* 1L-TiS3 supported on aluminum(111): ML-r2SCAN+rVV10 with HSE06 band edges (remark: this method failed a lab check) Schottky barrier to the conduction band 0.16 eV
* 1L-PdSe2 supported on niobium disulfide: ML-r2SCAN+rVV10 with HSE06 band edges (remark: this method failed a lab check) Schottky barrier to the conduction band 1.81 eV
* 1L-WSi2N4 supported on ruthenium aluminide (110): ML-r2SCAN+rVV10 with HSE06 band edges (remark: this method failed a lab check) Schottky barrier to the conduction band 1.25 eV
* 1L-Bi2Te3 supported on cadmium(0001): ML-r2SCAN+rVV10 with HSE06 band edges (remark: this method failed a lab check) Schottky barrier to the conduction band -0.80 eV
* 1L-HfS2 supported on molybdenum(110): ML-r2SCAN+rVV10 with HSE06 band edges (remark: this method failed a lab check) Schottky barrier to the conduction band 0.41 eV
* monolayer GeS on NiAl(110): ML-r2SCAN+rVV10 with HSE06 band edges (remark: this method failed a lab check) Schottky barrier to the conduction band 1.15 eV
* monolayer antimonene on Pt(111): ML-r2SCAN+rVV10 with HSE06 band edges (remark: this method failed a lab check) Schottky barrier to the conduction band 0.98 eV
* 1L-GaS supported on vanadium disulfide: ML-r2SCAN+rVV10 with HSE06 band edges (remark: this method failed a lab check) Schottky barrier to the conduction band 1.96 eV
* 1L-PbI2 supported on nickel disilicide (111): ML-r2SCAN+rVV10 with HSE06 band edges (remark: this method failed a lab check) Schottky barrier to the conduction band 0.23 eV
* 1L-antimonene supported on nickel disilicide (111): ML-r2SCAN+rVV10 with HSE06 band edges (remark: this method failed a lab check) Schottky barrier to the conduction band 0.89 eV
* 1L-phosphorene supported on rhenium(10-10): ML-r2SCAN+rVV10 with HSE06 band edges (remark: this method failed a lab check) Schottky barrier to the conduction band 0.70 eV
* 1L-PtS2 supported on 1T-TaS2: ML-r2SCAN+rVV10 with HSE06 band edges (remark: this method failed a lab check) Schottky barrier to the conduction band 0.96 eV
* 1L-PdSe2 supported on PtTe: ML-r2SCAN+rVV10 with HSE06 band edges (remark: this method failed a lab check) Schottky barrier to the conduction band 1.10 eV
* 1L-SnO supported on Ti2CCl2: ML-r2SCAN+rVV10 with HSE06 band edges (remark: this method failed a lab check) Schottky barrier to the conduction band 2.63 eV
* 1L-TiS3 supported on palladium(110): ML-r2SCAN+rVV10 with HSE06 band edges (remark: this method failed a lab check) Schottky barrier to the conduction band 0.35 eV
* 1L-PdSe2 supported on PdBi2: ML-r2SCAN+rVV10 with HSE06 band edges (remark: this method failed a lab check) Schottky barrier to the conduction band 0.62 eV
* 1L-WSSe (S side down) supported on antimony(01-12): ML-r2SCAN+rVV10 with HSE06 band edges (remark: this method failed a lab check) Schottky barrier to the conduction band 0.38 eV
* monolayer Bi2Te3 on In(001): ML-r2SCAN+rVV10 with HSE06 band edges (remark: this method failed a lab check) Schottky barrier to the conduction band -0.75 eV
* monolayer ZrS3 on Pb(100): ML-r2SCAN+rVV10 with HSE06 band edges (remark: this method failed a lab check) Schottky barrier to the conduction band 0.08 eV
* monolayer BiOCl on 1T-TaS2: ML-r2SCAN+rVV10 with HSE06 band edges (remark: this method failed a lab check) Schottky barrier to the conduction band 0.62 eV
* 1L-PbI2 supported on indium(001): ML-r2SCAN+rVV10 with HSE06 band edges (remark: this method failed a lab check) Schottky barrier to the conduction band -0.20 eV
* 1L-Sb2Te3 supported on tantalum(100): ML-r2SCAN+rVV10 with HSE06 band edges (remark: this method failed a lab check) Schottky barrier to the conduction band -0.02 eV
* 1L-WSi2N4 supported on arsenic(0001): ML-r2SCAN+rVV10 with HSE06 band edges (remark: this method failed a lab check) Schottky barrier to the conduction band 1.50 eV
* 1L-PtS2 supported on zinc(10-10): ML-r2SCAN+rVV10 with HSE06 band edges (remark: this method failed a lab check) Schottky barrier to the conduction band 0.78 eV
* monolayer HfS2 on Al(111): ML-r2SCAN+rVV10 with HSE06 band edges (remark: this method failed a lab check) Schottky barrier to the conduction band 0.28 eV
* 1L-ZrNCl supported on zirconium ditelluride: ML-r2SCAN+rVV10 with HSE06 band edges (remark: this method failed a lab check) Schottky barrier to the conduction band 0.40 eV
* 1L-SnO supported on platinum ditelluride: ML-r2SCAN+rVV10 with HSE06 band edges (remark: this method failed a lab check) Schottky barrier to the conduction band 2.05 eV
* 1L-WSSe (S side down) supported on HfSiS: ML-r2SCAN+rVV10 with HSE06 band edges (remark: this method failed a lab check) Schottky barrier to the conduction band 0.79 eV
* monolayer WSSe (Se side down) on NbSe2: ML-r2SCAN+rVV10 with HSE06 band edges (remark: this method failed a lab check) Schottky barrier to the conduction band 1.97 eV
* 1L-ZrNCl supported on tungsten(111): ML-r2SCAN+rVV10 with HSE06 band edges (remark: this method failed a lab check) Schottky barrier to the conduction band -0.07 eV
* 1L-HfS2 supported on AuIn2(111): ML-r2SCAN+rVV10 with HSE06 band edges (remark: this method failed a lab check) Schottky barrier to the conduction band 0.28 eV
* monolayer ZrNCl on Ir(100): ML-r2SCAN+rVV10 with HSE06 band edges (remark: this method failed a lab check) Schottky barrier to the conduction band 0.47 eV